Machine-learning estimates, not calculations

R-3c Ni3C(01-12) on P63/mmc Cr2AlC(0001) was studied in ML-r2SCAN+rVV10, where its work of separation W_sep equals 4.8 J m-2.